junction between GaAs and Sn, pseudomorphic on GaAs(110) by ML-HSE06 + SOC (remark: this method failed a lab check) -> ΔE_v (GaAs relative to Sn) -0.8 eV